1. PtAs2(100)/BaZrO3(100): ML-r2SCAN+rVV10 interface dipole 1.88 eV
2. Au5Si in Cmmm: ML-r²SCAN single-crystal elastic constant C11 162 GPa
3. ZnRhNi in Pmmn: ML-r²SCAN Debye temperature from the mean phonon frequency 328 K
4. Zr2Ti4Ge6Ir3 in P4/mbm: ML-r²SCAN compressional wave velocity 5.49 km/s